Estimated by a model fitted to DFT

[ML-r2SCAN+rVV10] Pm-3m NbO(100) on Pn-3m Ag2O(100) (remark: this method failed a lab check: work of separation): work of separation = 4.37 J/m²
[ML-r2SCAN+rVV10] YF3 (010) covered by HfRu (110) (remark: this method failed a lab check: work of separation): work of separation = 1.13 J/m²